Machine-learning estimates, not calculations

With estimated HSE, we obtain for the vanadium interstitial neighboring nitrogen replacing oxygen in HfO$_2$ [Pca2$_1$, orthorhombic] a binding energy (positive if they attract) (Fermi level at mid-gap) of 1.01 eV.